TaPt3–α-Ga2O3(0001) interface; ML-r²SCAN with HSE06 band edges (remark: this method failed a lab check); electron barrier 0.94 eV
orthorhombic TiBa2S4 (001) surface (Pnma), from the bulk band edges; ML-r²SCAN+rVV10; ionization energy 4.79 eV
fcc platinum, dilute solid solution of indium; ML-r2SCAN; heat of solution from its element -1.69 eV
orthorhombic WCr2SrO6 (Cmcm); ML-r²SCAN+U; bulk modulus 122 GPa